# Neural-network predictions for materials that may not exist

monoclinic Cu2LaS3 (space group Cc, #9) | ML-DFT (r2SCAN) | average volume per atom: 20.1 A^3/atom